Surrogate-model predictions

According to surrogate HSE06, interstitial Cl next to interstitial Fe in wurtzite AlN in P63mc has a complex binding energy (energy released on pairing) for Cl_i^1+ + Fe_i^1+ ⇌ (Cl_i-Fe_i)^2+ of -0.07 eV.

According to surrogate HSE06, a complex of substitutional Ba on the Al site and substitutional Fe on the Al site in α-Al2O3 in #167 has a complex binding energy (energy released on pairing) for Ba_Al^1+ + Fe_Al^2+ ⇌ (Ba_Al-Fe_Al)^3+ of 0 eV.

According to ML-HSE06, a complex of substitutional Ni and interstitial Fe in Ge has a complex binding energy (energy released on pairing) for Ni_Ge^0 + Fe_i^1+ ⇌ (Ni_Ge-Fe_i)^1+ of 0.6 eV.

According to estimated HSE06, Na on Si's site next to S on O's site in α-quartz SiO2 in P3221 has a complex binding energy (energy released on pairing) for Fermi energy at the conduction band edge of 0.96 eV.

At the estimated HSE06 level, Ga on Zr's site next to Te on O's site in monoclinic ZrO2 in P21/c shows a complex binding energy (energy released on pairing) for Fermi level at the host's own trapped hole's level of 2.4 eV.

At the ML-estimated HSE06 level, a complex of substitutional Ba on the Zn site and substitutional Si on the Zn site in ZnO shows a complex binding energy (energy released on pairing) for Ba_Zn^0 + Si_Zn^2+ ⇌ (Ba_Zn-Si_Zn)^2+ of 0.23 eV.

At the ML-estimated r2SCAN level, S migration by the interstitial mechanism in Y2O3 in Ia-3 (bixbyite, charge 0) shows a migration barrier of 1.25 eV.

According to ML-predicted HSE06, Ti interstitial migration in rhombohedral YOF in #166 (2+ charge state) has a migration barrier of 1.8 eV.